Estimates for ideal, clean interfaces

formula	method	remark	work of separation [J/m²]
I4_1md tantalum phosphide (001) on top of P-42_1m barium trisulfide (001)	ML-estimated r²SCAN+rVV10	this method failed a lab check: work of separation	3.14
Pm-3m ZrRu (100) on top of Fm-3m aluminum (111)	ML-estimated r²SCAN+rVV10	-	4.99
Pnnm platinum dioxide (100) on top of Pm-3m rubidium auride (110)	ML-estimated r²SCAN+rVV10	-	1.44
Fm-3m copper (110) on top of Pnma molybdenum digermanide (001)	ML-estimated r²SCAN+rVV10	-	3.05